Machine-learning estimates, not calculations

- wurtzite AlN, Ca substituting for Al paired with Sr in place of one Al atom: estimated HSE06 binding energy of the complex formed via Ca_Al(0) + Sr_Al(+1) → Ca_Al–Sr_Al(+1) 0.51 eV
- alpha-Al2O3, interstitial Fe beside Sb at an Al site: estimated HSE06 Fermi-level-dependent binding energy at the conduction band's bottom 1.06 eV
- α-quartz SiO2, Li on Si's site next to P on O's site: estimated HSE06 binding energy (positive if they attract) (Li_Si(0) + P_O(+1) → Li_Si–P_O(+1)) 7.46 eV
- C [Fd-3m], nearest-neighbour pair of Si on the C sublattice and a single C interstitial: surrogate HSE06 complex binding energy with E_F at the conduction band's bottom 2.79 eV
- zinc-blende Si0.5Ge0.5 [F-43m], complex formed by a substitutional vanadium impurity at the Si site and a substitutional Lu impurity at the Si site, an ordered alloy: ML-estimated hybrid DFT (HSE06) binding energy (positive if they attract) (between neutral defects) 0.45 eV
- rock-salt MgO, Ge_Mg substitutional defect with the Al-on-Mg substitution as its nearest neighbour: surrogate HSE06 binding energy (attraction positive) for Al_Mg(+1) + Ge_Mg(+2) → Al_Mg–Ge_Mg(+3) -0.66 eV
- wurtzite ZnO, Li_Zn-Be_i complex: ML-HSE06 binding energy (Fermi level at the valence band's top) 1.73 eV
- zinc-blende CdTe, Ag replacing a Cd atom next to B on the Cd site: ML-estimated HSE06 binding energy (positive if they attract) (between neutral defects) 1.71 eV
- monoclinic ZrO2, Sn on Zr's site next to a vacancy of O: surrogate HSE06 binding energy of the complex formed via Sn_Zr(-2) + v_O(0) → Sn_Zr–v_O(-2) 1.15 eV
- zinc-blende InP [F-43m], nearest-neighbour configuration of Y at a site normally held by In and the Ga-on-P substitution: ML-predicted HSE06 neutral complex dissociation energy 0.17 eV
- rutile SnO2 [P42/mnm], one Be atom in an interstitial position in the first coordination shell of a single Mg atom replacing Sn: ML-estimated HSE06 E_B (neutral) 6.22 eV
- 4H-SiC, nearest-neighbour configuration of the C_i defect and a single Sn atom replacing Si: ML-HSE06 binding energy evaluated at mid-gap -0.01 eV